the interface between Na(110) and SiO2(101) (α-cristobalite structure) was studied in ML-r2SCAN+rVV10 (remark: this method failed a lab check), where its work of separation equals 0.20 J/m².
Within ML-DFT-r2SCAN, a rhombohedral BaAl10O16(11-20) slab (#160) (from the bulk band edges) is found to have an ionization energy of 6.92 eV.
Within ML-r2SCAN+rVV10 with HSE06 band edges, Fm-3m Pt(111) on Pnma CuSbS2(001) (remark: this method failed a lab check) is found to have an electron barrier of 0.74 eV.
monoclinic Mg8Ga7Ge (#11) was studied in ML-DFT-r2SCAN, where its estimated band gap equals 0.00 eV.
Os3Ru/Al2O3 was studied in ML-DFT-r2SCAN (remark: a learned potential made the glass; this method failed a lab check), where its effective work function equals 4.58 eV.
VSb2Se7 (P-1) was studied in ML-r2SCAN+rVV10, where its bulk modulus equals 22.6 GPa.
triclinic C10H8Cl2O8Se2V2 (#2) was studied in ML-r2SCAN+rVV10, where its hole mass equals 7.8 m_e.
the IrSi–O-terminated diamond(100) interface was studied in ML-DFT-r2SCAN, where its interface energy equals -1.01 J/m².